Estimated by a model fitted to DFT

When I-43d Sc4C3(100) on P21/c TaON(100) is calculated with estimated r2SCAN+rVV10, the W_sep is 2.47 J m⁻². We ran estimated r2SCAN+rVV10 on Hf(10-11) with a PtCoO2(01-12) overlayer and found that its W_sep is 4.69 J m⁻². We ran estimated r2SCAN+rVV10 on ThRh3(111) with an Ac(110) overlayer and found that its W_sep is 2.9 J m⁻². We ran estimated r2SCAN+rVV10 on SnNb2O6(001) with a SrMg2Sb2(10-11) overlayer and found that its W_sep is 1.07 J m⁻². When Ni2Si(001) with a TiH2(112) overlayer is calculated with estimated r2SCAN+rVV10, the W_sep is 2.95 J m⁻². We ran estimated r2SCAN+rVV10 on Bi2O2Te(103) with a Pt2B(0001) overlayer (remark: this method failed a lab check: work of separation) and found that its W_sep is 1.83 J m⁻². We ran estimated r2SCAN+rVV10 on BaS(100) with a CaO(100) overlayer and found that its W_sep is 0.45 J m⁻². We ran estimated r2SCAN+rVV10 on LiPd(10-10) with a Zn(0001) overlayer and found that its W_sep is 2.66 J m⁻². We ran estimated r2SCAN+rVV10 on PtO2(010) with a CaBr2(110) overlayer and found that its W_sep is 0.92 J m⁻². When TiTe2(0001) with a Ni2Ge(001) overlayer is calculated with estimated r2SCAN+rVV10, the W_sep is 1.45 J m⁻². We ran estimated r2SCAN+rVV10 on Nb(110) on BaSO4(100) (baryte structure) (remark: this method failed a lab check: a work of adhesion's change between two substrates) and found that its W_sep is 0.86 J m⁻². When KrF2(112) with a BeS(110) overlayer is calculated with estimated r2SCAN+rVV10, the W_sep is 1.14 J m⁻². We ran estimated r2SCAN+rVV10 on Ce(111)/Mo2N(100) (remark: this method has passed no lab check, and failed one on pairs that react) and found that its W_sep is 3.21 J m⁻². We ran estimated r2SCAN+rVV10 on Si(100) with a TmTl(100) overlayer (remark: this method failed a lab check: work of separation) and found that its W_sep is 3.61 J m⁻². When LiF(100) with a Ba2PdF6(100) overlayer is calculated with estimated r2SCAN+rVV10, the W_sep is 0.29 J m⁻². When HfTe3(001) with a Zr5Si3(10-10) overlayer is calculated with estimated r2SCAN+rVV10, the W_sep is 1.99 J m⁻².